Compound	Space group	System	Functional	ΔEf [eV]
monoclinic C12H10Cl2N2	P2_1/c	neutral H vacancy (V_H), H-rich	ML-r2SCAN+rVV10	1.9
monoclinic GaAl2P3	Cc	neutral Ga vacancy (V_Ga), Ga-rich	ML-r2SCAN+rVV10	5.0
CsOs12Si10Sb2	P4/mmm	neutral Os vacancy, Os-rich	ML-r2SCAN	0.7
triclinic SrGe2MoO6	P-1	neutral O vacancy (V_O), O-rich	ML-r2SCAN	3.6
monoclinic YSbS3	P2_1/c	neutral Sb vacancy (V_Sb), Sb-rich	ML-r2SCAN+rVV10	1.9
hexagonal AlHf4C3	P6_3/mmc	neutral C vacancy (V_C), C-rich	ML-r2SCAN	2.6
tetragonal NaYMg30O32	P4/mmm	neutral O vacancy (V_O), O-rich	ML-r2SCAN	6.9
tetragonal CaPd8	I4/mmm	neutral Pd vacancy (V_Pd), Pd-rich	ML-r2SCAN	0.7